Calculated results with some random noise added

With approximate HSE06, we obtain for N at a site normally held by O with Ti occupying one Hf site as its nearest neighbour in HfO2 (Pca21) a binding energy (positive if they attract) (N_O(+1) + Ti_Hf(0) → N_O–Ti_Hf(+1)) of 0.96 eV. Calculations on one Hf atom in place of a host Al atom paired with Mg substituting for Al at nearest-neighbour distance in rhombohedral LaAlO3 (R-3c) with approximate HSE06 yield a binding energy with pair and constituents neutral of 4.71 eV. With approximate HSE06, we obtain for a nearest-neighbor pair of Mg on the Al site and a Ga atom occupying an Al site in θ-Al2O3 a binding energy in the neutral charge state of 0.03 eV. Calculations on a nearest-neighbor pair of a lithium atom at an interstitial site and carbon at an oxygen site in monoclinic Ga2O3 with approximate HSE06 (remark: the host may rearrange around C_O–Li_i(+3); the host may rearrange around C_O(+2)) yield an energy lowering upon pairing, C_O(+2) + Li_i(+1) → C_O–Li_i(+3) of -0.99 eV. Calculations on an oxygen atom occupying a nitrogen site paired with silicon at a nitrogen site in β-Si3N4 with approximate HSE06 (remark: some electrons of O_N–Si_N(-4) may be the host's own; O_N–Si_N(-4) may not be converged; the host may rearrange around O_N(-3); some electrons of O_N(-3) may be the host's own) yield a binding energy (positive if they attract) (O_N(-3) + Si_N(-1) → O_N–Si_N(-4)) of 0.04 eV.